Machine-learning estimates, not calculations

Q: What does ML-estimated r²SCAN+rVV10 give for Im-3m Ta(100) on P63/mmc Re(10-10)?
A: The separation work is 5.4 J m-2.

Task: estimate the ML-estimated r²SCAN+rVV10 result for rhombohedral Mo3Te4(11-20)/tetragonal Cu2HgSiTe4(103) (remark: this method failed a lab check: work of separation).
Answer: separation work 0.6 J m-2

Task: estimate the ML-estimated r²SCAN+rVV10 result for MgF2(110) with a Fe(110) overlayer (remark: this method failed a lab check: a work of adhesion's change between two substrates).
Answer: ideal work of separation (W_sep) 1 J m-2

Q: What does ML-estimated r²SCAN+rVV10 give for P63/mmc Mg(10-11) on Fd-3m NdPt2(100)?
A: The separation work is 2.5 J m-2.

Task: estimate the ML-estimated r²SCAN+rVV10 result for cubic Rh(110)/tetragonal InGaAs2(100) [zincblende (110)] (remark: this method failed a lab check: work of separation).
Answer: separation work 3.4 J m-2

Task: estimate the ML-estimated r²SCAN+rVV10 result for P213 CoSi(110) on Fd-3m LiZn(100).
Answer: separation work 2.3 J m-2

Q: What does ML-estimated r²SCAN+rVV10 give for P4/mbm Mo3B2(100) on Pmn21 AgCu2PS4(010) (remark: this method failed a lab check: work of separation)?
A: The separation work is 3.1 J m-2.

Task: estimate the ML-estimated r²SCAN+rVV10 result for P6/mmm LaCu2(0001) on Fm-3m SrCl2(111) (remark: this method failed a lab check: work of separation).
Answer: separation work 0.4 J m-2

Task: estimate the ML-estimated r²SCAN+rVV10 result for Y-terminated YB2(11−21) with a CoAl(110) overlayer (remark: this method has passed no lab check, and failed one on pairs that react).
Answer: ideal work of separation (W_sep) 1.9 J m-2

Task: estimate the ML-estimated r²SCAN+rVV10 result for monoclinic Pd5B2(100)/orthorhombic Cu3Sn(100).
Answer: separation work 2.8 J m-2

Task: estimate the ML-estimated r²SCAN+rVV10 result for tetragonal TiAl3(112)/tetragonal Mn2Au(110).
Answer: separation work 3.1 J m-2

Task: estimate the ML-estimated r²SCAN+rVV10 result for orthorhombic CdP2(100)/trigonal AgScSe2(10-12).
Answer: separation work 0.7 J m-2

Task: estimate the ML-estimated r²SCAN+rVV10 result for Ce(001) on WO2(100) (tugarinovite structure) (remark: this method has passed no lab check, and failed one on pairs that react).
Answer: ideal work of separation (W_sep) 2.7 J m-2

Q: What does ML-estimated r²SCAN+rVV10 give for tetragonal Pt2Si(112)/trigonal Pr2O3(0001) (remark: this method failed a lab check: work of separation)?
A: The separation work is 1.4 J m-2.

Q: What does ML-estimated r²SCAN+rVV10 give for tetragonal zirconia-type HfO2(001) with a CuPd(110) overlayer (remark: this method failed a lab check: a work of adhesion's change between two substrates)?
A: The ideal work of separation (W_sep) is 1.2 J m-2.

Task: estimate the ML-estimated r²SCAN+rVV10 result for P-31m BaSb2O6(10-12) on I4/mmm Sr2TiO4(001).
Answer: separation work 1.2 J m-2

Q: What does ML-estimated r²SCAN+rVV10 give for cubic BaZrO3(100)/orthorhombic LaAsTe(101)?
A: The separation work is 1.1 J m-2.

Q: What does ML-estimated r²SCAN+rVV10 give for cubic TbAs(100)/cubic Ag3PO4(100) (remark: this method failed a lab check: work of separation)?
A: The separation work is 1.7 J m-2.

Task: estimate the ML-estimated r²SCAN+rVV10 result for cubic Ra(100)/cubic Rh(110).
Answer: separation work 2.5 J m-2

Task: estimate the ML-estimated r²SCAN+rVV10 result for cubic MgAu(100)/trigonal CaZn2As2(10-11) (remark: this method failed a lab check: work of separation).
Answer: separation work 1.1 J m-2

Q: What does ML-estimated r²SCAN+rVV10 give for cubic Au(110)/rhombohedral Sr2NI(0001) (remark: this method failed a lab check: work of separation)?
A: The separation work is 0.4 J m-2.

Q: What does ML-estimated r²SCAN+rVV10 give for cubic Cu(110)/orthorhombic BaGeO3(001) (remark: this method failed a lab check: work of separation)?
A: The separation work is 0.8 J m-2.

Task: estimate the ML-estimated r²SCAN+rVV10 result for Al(001) on ZrC(001) (rock salt structure) (remark: this method has passed no lab check, and failed one on pairs that react).
Answer: ideal work of separation (W_sep) 2.2 J m-2

Q: What does ML-estimated r²SCAN+rVV10 give for P-3m1 SnSe2(0001) on Fm-3m MgSe(100)?
A: The separation work is 0.3 J m-2.